Approximate values from a learned model for known or invented materials:

Calculations on a Na(NH3)2NH2(010) slab (C222_1) (from the bulk band edges) with ML-r2SCAN+rVV10 yield an ionization potential of 3.98 eV.
With ML-r2SCAN+rVV10 with HSE06 band edges, we obtain for 1L PtTe2 in contact with ZrSiSe (remark: this method failed a lab check) an electron barrier of 0.92 eV.
Calculations on Ba2WRe2O12 (C2/c) with ML-PBEsol yield a predicted band gap of 3.57 eV.
Calculations on Mg7P8As22(As2) (C2/m) with ML-r2SCAN (remark: without LO-TO splitting) yield a highest zone-center phonon frequency of 439 cm⁻¹.